Machine-learning estimates, not calculations

ML-predicted HSE06 gives a complex of Te on the O site and a K atom at an interstitial site in monoclinic HfO2 (remark: shallow levels aren't counted) a ε(+5/+3) measured down from the conduction band edge of 4.59 eV.